Calculated results with some random noise added

monoclinic HfO2, La-on-Hf substitution immediately neighbouring the W-on-Hf substitution by approximate HSE06 (remark: some electrons of La_Hf–W_Hf(-4) may be the host's own; some electrons of W_Hf(-3) may be the host's own) -> complex binding energy, La_Hf(-1) + W_Hf(-3) → La_Hf–W_Hf(-4) -0.06 eV
InGaZnO4 [P2/m], Ga at a Zn site paired with Sn replacing an In atom, an ordered alloy by approximate HSE06 -> binding energy (positive if they attract) (between neutral defects) 0.19 eV
zinc-blende GaAs [F-43m], Mg on the Ga site next to N in place of one As atom by approximate HSE06 -> binding energy of the pair in charge state -1 1.05 eV
silicon, Zn at a Si site paired with a Si interstitial by approximate HSE06 (remark: Zn_Si–Si_i(0) has rearranged away from the named sites) -> reaction energy gain for Zn_Si(-2) + Si_i(+2) → Zn_Si–Si_i(0) 3.81 eV